# ML estimates for materials that may not exist (not first-principles results)

When the (301) face of BiCo4Ni4 [I4/mmm] is calculated with ML-RPBE, the RPBE adsorption energy of O is 0.3 eV.
We ran ML-r2SCAN on Hf2Al2NiRu2Rh [R3m] and found that its estimated band gap is 0.0 eV.
When Rh2Pt2AlB3 [Pm] is calculated with ML-r2SCAN, the E_form is -0.4 eV per atom.
We ran ML-r2SCAN+rVV10 with HSE06 band edges on a monoclinic Ta2O5 (100)/GeC (110) [F-43m] heterostructure and found that its ΔE_v (Ta2O5 relative to GeC) is -2.5 eV.
We ran ML-r2SCAN on the interface between crystalline ZrWN2 and amorphous ZrO2 (remark: a learned potential made the glass; this method failed a lab check) and found that its eWF is 4.1 eV.
When a-Ti0.33La0.28Ta0.23Si0.16O1.97 is calculated with ML-r2SCAN (remark: a learned potential made the glass), the zero-frequency dielectric constant is 20.
When BaTi2(P2O7)2 [C2/c] is calculated with ML-r2SCAN+U, the electron effective mass is 12 m_0.
We ran ML-r2SCAN on NaCuS [P213] and found that its m_h is 2.1 m_0.
We ran ML-r2SCAN on Li4Ge [P2_13] and found that its m_h is 0.7 m_0.
We ran ML-r2SCAN with HSE06 band edges on a Ge vacancy defect (VGe) in Sc2GeO5 [Cmc2_1] (at the defect's most favorable μ limit) (remark: further charges may be stable) and found that its defect formation energy E^f for a mid-gap Fermi level is 4.7 eV.
When the (001) surface of Pd6Al [C2/c] is calculated with ML-PBEsol, the workfunction is 5.1 eV.
When Ti(0001) on LiF(110) (rock salt structure) is calculated with ML-r2SCAN+rVV10 with HSE06 band edges, the n-SBH is 4.5 eV.